Estimated by a model fitted to DFT

Compound, Space group, Case, Theory, Remark, Result
beta-gallia, -, Li_Ga-Feᵢ pair, ML-estimated HSE06, shallow levels aren't counted, charge-state transition level (2+/+) referenced to the VBM 0.72 eV
bixbyite indium sesquioxide, Ia3̄, Se_O-Zn_In pair, ML-predicted HSE06, -, E_bind for (Se_O–Zn_In)[−] from Se_O[0] + Zn_In[−] (> 0 is attractive) 0.64 eV